Surrogate-model predictions

Formula	Functional	Remark	Work of separation [J/m²]
hexagonal Cd(0001) on a hexagonal Ru(10-10) substrate	surrogate r2SCAN+rVV10	-	2.82
interface between Al(111) and Ti-terminated CaTiO3(010)	surrogate r2SCAN+rVV10	this method failed a lab check: a work of adhesion's change between two substrates	1.46
tetragonal Nb3Si2(100) on a rhombohedral Ba2NF(0001) substrate	surrogate r2SCAN+rVV10	this method failed a lab check: work of separation	1.19
Fm-3m NdS(100) on P4/mmm NbRu(110)	surrogate r2SCAN+rVV10	-	2.2
orthorhombic Nb2B3(010) on a cubic Si(111) substrate	surrogate r2SCAN+rVV10	this method failed a lab check: work of separation	3.6
B2 YAg(110) on a cubic RbH(110) substrate	surrogate r2SCAN+rVV10	this method failed a lab check: work of separation	0.83
tetragonal Mo3B2(100) on a NaCl-type NaH(100) substrate	surrogate r2SCAN+rVV10	this method failed a lab check: work of separation	1.44
hexagonal TaSi2(10-11) on a CsCl-type PrHg(111) substrate	surrogate r2SCAN+rVV10	-	2.57
L21 Co2FeAl(111) on a face-centered cubic Ag(100) substrate	surrogate r2SCAN+rVV10	-	2.56
hexagonal Pd2Si(10-10) on a tetragonal BaAl2Te4(100) substrate	surrogate r2SCAN+rVV10	this method failed a lab check: work of separation	0.76
WC-type MoP(10-10) on a tetragonal HgCdTe2(001) [zincblende (100)] substrate	surrogate r2SCAN+rVV10	this method failed a lab check: work of separation	0.61
tetragonal FeF2(001) on a tetragonal Ca4As2O(001) substrate	surrogate r2SCAN+rVV10	-	2.17
P6/mmm AlB2(10-11) on I4/mmm Cs2HgO2(101)	surrogate r2SCAN+rVV10	this method failed a lab check: work of separation	0.35
trigonal Ti2O(0001) on a hexagonal InGaO3(0001) substrate	surrogate r2SCAN+rVV10	this method failed a lab check: work of separation	4.47
spinel Co3O4(110) on a cubic BaSe(100) substrate	surrogate r2SCAN+rVV10	-	1.29
cubic Rb2Se(111) on an orthorhombic ScAlN2(100) [wurtzite (11-20)] substrate	surrogate r2SCAN+rVV10	-	0.52
fcc Au(100) on a rhombohedral Ca2PI(0001) substrate	surrogate r2SCAN+rVV10	this method failed a lab check: work of separation	0.4
Pnma MoGe2(001) on P63/mmc Ru(0001)	surrogate r2SCAN+rVV10	-	4.19
cubic YPt3(111) on a trigonal HfTe2(0001) substrate	surrogate r2SCAN+rVV10	-	1.23
orthorhombic NiGe(001) on an orthorhombic K2Se3(010) substrate	surrogate r2SCAN+rVV10	this method failed a lab check: work of separation	1.08
Pm-3m Cu3Au(110) on I-42d AgInTe2(110)	surrogate r2SCAN+rVV10	this method failed a lab check: work of separation	1.49
Fm-3m Pt(111) on Pm-3m HoRh(110)	surrogate r2SCAN+rVV10	-	4.13
Fm-3m Ni(111) on Pm-3m VIr3(110)	surrogate r2SCAN+rVV10	-	4.47
P21/c As2S3(010) on Fm-3m Mg2Sn(111)	surrogate r2SCAN+rVV10	-	0.61